Estimates for ideal, clean interfaces

ML-estimated r²SCAN+rVV10 run on Cd(0001) on Sc-ended ScB2(11−21) (aluminium diboride structure) (remark: this method has passed no lab check, and failed one on pairs that react) finished: ideal work of separation = 1.6 J/m²